These calculated values have been blurred a little, so none is exact.

When the (In(Si)–Fᵢ) defect complex in diamond cubic silicon (Fd-3m, No. 227) is treated with approximate HSE06, the E_bind (neutral pair from neutral constituents, positive if bound) is about 2.1 eV.
In the approximate HSE06 + SOC description of the a-Ti₀.₅₀(Si,Ge)0.50/Si₀.₅Ge₀.₅ junction (sample 3) with one Ge atom of the amorphous film (site 13, next to 8 Ti and 1 Si) replaced by Ga, the electron barrier height shift is about -0.21 eV.
For the CBM of K₃P relative to CdCl₂ of the K₃P(10-10)/CdCl₂(0001) interface, approximate r²SCAN+rVV10 with HSE06 band edges yields 0.3 eV.
Here the segregation energy per point defect for a Ru (10-12) grain boundary with C at interstitial site 3 and substitutional S at the tight site is given by approximate r²SCAN (Ansatz, on a learned potential's structure, grain ang: 15, mesh ang: 48, relaxed ang: 10) as -1.19 eV.
Approximate HSE06 migration barrier in the (0 0 1) plane for interstitial hydrogen (Hᵢ) diffusion in wurtzite beryllium oxide (P6₃mc, No. 186, q = -1): 1.3 eV.
The approximate r²SCAN data give the double acceptor level (-/2-) above E_v for the (O(C)–V(C)) defect complex in carbon (Fd-3m, No. 227) as 4.79 eV.
Density functional theory with approximate r²SCAN puts the energy barrier for migration in at least the [0 0 1] direction for C migration by the interstitial mechanism in BAs (F-43m, zinc-blende, charge -2) at 1.2 eV.
Q: What is the approximate HSE06 E_bind (neutral pair from neutral constituents, positive if bound) for the (Sr(Zr)–Y(Zr)) defect complex in monoclinic zirconia (remark: the host may rearrange around Sr_Zr–Y_Zr(0); the host may rearrange around Sr_Zr(0))? A: 1.00 eV.
The approximate r²SCAN (VASP, relaxed) value of the electron barrier height shift for Sb substituting for Si in atomic layer 2 (site 3, coordinated by 1 Ti, 2 Ge and 2 Si) in sample 2 of an amorphous Ti₀.₆₂(Si,Ge)0.38 contact on Si₀.₅Ge₀.₅ is about 0.0 eV.
The approximate HSE06 value of the E_bind (E_F = E_v + E_g/2, positive if bound) for the (In(Si)–Sb(Si)) defect complex in diamond cubic silicon is about 0.4 eV.
Modelling substitutional Sn on Ge site 4, coordinated by 1 Ti, 3 Ge and 1 Si, in atomic layer 2 of the Si₀.₅Ge₀.₅/amorphous Ti₀.₃₃(Si,Ge)0.67 interface (sample 4) with approximate HSE06 + SOC, one finds that the electron barrier height shift is about 0.0 eV.
